amorphous Fe-B-W (40 at.% B and 6 at.% W, balance Fe)
functional: ML-r²SCAN
remark: a learned potential made the glass
mean bond distance: 2.37 Å

amorphous Si64Ba26Y10 oxynitride with 37% N
functional: ML-r2SCAN+rVV10
remark: a learned potential made the glass
mean bond distance: 2.22 Å

amorphous lanthanum niobium tantalum oxide (Nb/(La+Nb+Ta) = 0.33, Ta/(La+Nb+Ta) = 0.15)
functional: ML-r2SCAN+rVV10
remark: a learned potential made the glass
mean bond distance: 2.29 Å

amorphous AlTiON (20.3 at.% Al, 20.3 at.% Ti, 36.2 at.% O and 23.2 at.% N)
functional: ML-r2SCAN+rVV10
remark: a learned potential made the glass
mean bond distance: 1.93 Å